At the ML-r2SCAN+rVV10 with HSE06 band edges level, MoSe2(0001) (P63/mmc) with a Ni3Sn4(100) (C2/m) overlayer (remark: this method failed a lab check) shows an n-type Schottky barrier height of 0.52 eV.
At the ML-HSE level, K6AgICl6 in P2/m, #10 shows a predicted band gap E_g of 4.55 eV.
At the ML-r²SCAN level, glassy Mg-Si-O-N (cation ratio Mg:Si = 64:36, N/(N+O) = 0.26) (remark: a learned potential made the glass) shows a predicted energy gap including band tails of 3.07 eV.
At the ML-GW (G0W0@r2SCAN) level, Sr6CaTi(BO3)6 in R-3, #148 shows a predicted band gap E_g of 5.86 eV.
At the ML-r²SCAN level, a neutral Rh vacancy in RhAuSb6 in Pmn21, #31 (Rh-rich growth conditions) shows a ΔE_f of 2.92 eV.
According to ML-r²SCAN, the (001) GaSbSe2O2 surface in P222, #16 has a surface energy per unit area of 0.16 J/m².
According to ML-HSE, K2Li2CeO4 in C2/m has an electronic dielectric constant of 3.18.
According to ML-r²SCAN, MgB2Se4 in Fd-3m, #227 has an electronic dielectric constant of 6.82.